All results below come from a machine-learned surrogate that estimates what the named method would give; none is a calculation or measurement. Some random noise has been added.

Here the attachment energy (one extra neutral interstitial joining a neutral cluster, positive if bound) for diamond-cubic Ge (Fd-3m) containing the Ni_i defect attached to a monovacancy with one Ga substituted in its first shell is given by ML-estimated DFT-HSE06 as 2.95 eV.
Based on ML-estimated DFT-HSE06, the association energy for neutral pair from neutral constituents (positive if bound) for Ag on Si's site next to Sr on Si's site in diamond cubic Si (Fd-3m) is estimated at about 2.05 eV.
The ML-estimated DFT-HSE06 number for the binding energy of the complex (neutral defects, positive means attraction) of the Be-Zn pair (Be_Si–Zn_i) in silicon-I is 2.4 eV.
Turning to a single B interstitial bound to a vacancy decorated with two Zn on adjacent substitutional sites in diamond cubic silicon, the ML-estimated DFT-HSE06 incremental binding energy (separate cluster and interstitial minus the combined complex, all neutral) amounts to 4.5 eV.
For the defect in diamond-cubic Ge (Fd-3m) made by adding a single Au interstitial to the vacancy-dopant cluster N2V, the incremental binding energy (separate cluster and interstitial minus the combined complex, all neutral) at the ML-estimated DFT-HSE06 level of theory is 3.38 eV.
For the (Mg_Ge + Re_Ge) complex in α-Ge, the ML-estimated DFT-HSE06 E_b for neutral defects (> 0 is attractive) is about 1.0 eV.
The ML-estimated DFT-HSE06 functional places the binding energy (positive if they attract) (between neutral defects) for the Pd-Ti pair (Pd_i–Ti_i) in diamond-cubic Ge at 1.33 eV.
Evaluating the interstitial trapping energy for the Al_i defect added to a vacancy decorated with three Mg on adjacent substitutional sites in Si-I (remark: all defects neutral) with ML-estimated DFT-HSE06 gives about 3.1 eV.
Applied to the dopant-decorated vacancy B4V in Si after capturing an interstitial Cr atom (remark: all defects neutral), ML-estimated DFT-HSE06 gives the interstitial-to-cluster binding energy as 2.5 eV.
We consider Hf on Ge's site next to interstitial B in zinc-blende SiGe (F-43m, an ordered alloy), for which the ML-estimated DFT-HSE06 complex binding energy for neutral pair from neutral constituents (energy cost of separating the pair) is 3.5 eV.
The ML-estimated DFT-HSE06 value of the attachment energy (one extra neutral interstitial joining a neutral cluster, positive if bound) for the Ti interstitial held at the vacancy-centred Ga2V cluster in diamond cubic Si (Fd-3m) is 2.2 eV.
Within the ML-estimated DFT-HSE06 approximation, the trap binding energy (last interstitial only, all species neutral, positive if trapped) for Si containing interstitial Zr attached to a vacancy whose nearest neighbours include four Ga takes the value 2.24 eV.
What does ML-estimated DFT-HSE06 give for the overall binding energy of the P3V cluster in diamond cubic Si (Fd-3m) (remark: all defects neutral)? 4.9 eV.
Method: ML-estimated DFT-HSE06; property: interstitial-to-cluster binding energy; structure: the F interstitial added to a complex of one vacancy and one S on adjoining lattice sites in diamond cubic silicon (Fd-3m, #227) (remark: all defects neutral); value: about 3.02 eV.
Based on ML-estimated DFT-HSE06, the total association energy (energy released when the vacancy and all dopants come together, all species neutral) for a complex of one vacancy and two Zn and two Bi on adjoining lattice sites in α-Ge is estimated at about 5.9 eV.
Modelling an extra Na atom between lattice sites trapped by the vacancy-centred Zn4V cluster in Ge (remark: all defects neutral) with ML-estimated DFT-HSE06, one finds that the binding energy of the added interstitial is 2.3 eV.
The ML-estimated DFT-HSE06 value of the pair binding energy for neutral defects (positive = bound) for the Co(Si)–Cr(i) pair in zinc-blende Si0.5Ge0.5 (an ordered alloy) is about 2.38 eV.
The trapping energy (energy released when the neutral cluster binds one more neutral interstitial) that ML-estimated DFT-HSE06 assigns to a single Pd interstitial bound to the Bi4V cluster in diamond-cubic germanium is 0.9 eV.
